Values estimated by a neural network for known or invented materials

ML-r2SCAN meta-GGA predicts that trigonal Ba1 Fe3 S4 Sn1 (P3̄m1) has an enthalpy of formation of -0.81 eV/atom. ML-r2SCAN meta-GGA predicts that hexagonal Co1 Ga5 Sc3 (P6̄2m) has an enthalpy of formation of -0.66 eV/atom. ML-r2SCAN+rVV10 predicts that rhombohedral As3 Cs1 Ga6 Mg3 S8 (R3m) has an enthalpy of formation of -1.02 eV/atom. ML-r2SCAN+U predicts that orthorhombic Hf1 Mn2 O3 (Immm) has an enthalpy of formation of -2.41 eV/atom.